Estimates, from a fitted model

For each compound: ML-estimated bandgap [electron volts]; ML-estimated Hill shear modulus [GPa]
EuSc2O4 is 2.75, 82
Ba0.61Sr1.39ZnWO6 (I4/m, tetragonal) is 3.62, 55
Mg3Zn3Si3As8 is 1.52, 34.8
CsTmGeS4 is 3.15, 14.5
Tl2SbP2Se0.1S6.9 is 2.21, 9.8
GaP0.97Sb0.03Pt is 0.85, 53
Cu3NbS3.65Se0.35 is 2.49, 26.0
Li2Mo2O7 (Cmcm, orthorhombic) is 3.55, 23.9
In3Cu0.85Ag0.15S5 is 1.27, 23.5
Bi0.2Gd1.8O2Se is 2.49, 50.0
Zr2Ga2Ge2Te7 is 0.41, 20.0
NaInW2O6 is 1.13, 70
Ni0.02P2Cu2.98H2O9 (C2/c, monoclinic) is 3.31, 35.0
Sm2CN2O2 is 4.32, 29.2
Fe3B0.95Sc0.05O6 is 2.30, 73
Cu0.01Bi2Te2S0.23O0.77 is 0.37, 17.7
In0.14Ga0.86As is 1.20, 42.2
Lu0.0335Cr0.6365S2 is 1.12, 29.7
Pb1.96Ba0.04Ti4O9F2 is 3.04, 54
LiNbAg3S4 is 2.45, 12.2
P0.05Ba2.95SmInS6 (R-3c, rhombohedral) is 2.77, 27.3
Ru0.95Rh0.05Se2 is 0.81, 96
CuHg3H18N6Cl8 is 2.85, 8.2
EuGd2GeS6 is 1.95, 29.8
Nd4InSbSe9 is 1.48, 26.5
Na2HClO (P21/m, monoclinic) is 5.74, 13.1
Cs7In5O2 is 0.80, 7.1
PrTi2AgO6 is 2.88, 75
Li3Rb3Zn3Sb4 is 0.90, 17.6
Ga0.9In0.1Sb is 0.63, 31.3
P-3m1 K2PdSi2 is 1.37, 14.0
Tl4Mg(GeSe3)2 is 1.51, 11.2